Task: estimate the ML-r2SCAN, averaged at 300 K, over all directions result for Tl3VSe4 (I-43m).
Answer: average hole effective mass 1.14 m_0